ML estimates for possibly hypothetical materials:

Calculations on Ba6Ni7F26 [Immm, #71] with ML-r2SCAN+U (remark: without LO-TO splitting) yield a top zone-centre optical mode of 524 1/cm.
With ML-r2SCAN, we obtain for BeSiO3 [C2/c, #15] (remark: without LO-TO splitting) a top zone-centre optical mode of 1167 1/cm.
With ML-r2SCAN, we obtain for Th7MnSi8 [Pnma, #62] (remark: without LO-TO splitting) a top zone-centre optical mode of 347 1/cm.
Calculations on CaInO(BO3) [Pnma, #62] with ML-r2SCAN (remark: without LO-TO splitting) yield a top zone-centre optical mode of 1358 1/cm.
Calculations on Ba6ZrO8 [Fm-3m] with ML-r2SCAN (remark: without LO-TO splitting) yield a top zone-centre optical mode of 543 1/cm.
Calculations on RhZn2In [Fm-3m, #225] with ML-r2SCAN (remark: without LO-TO splitting) yield a top zone-centre optical mode of 201 1/cm.
With ML-r2SCAN+rVV10, we obtain for YMgCrS4 [Imma, #74] (remark: without LO-TO splitting) a top zone-centre optical mode of 367 1/cm.
Calculations on Ba9Sc3Ag7Te [P6/mmm] with ML-r2SCAN (remark: without LO-TO splitting) yield a top zone-centre optical mode of 191 1/cm.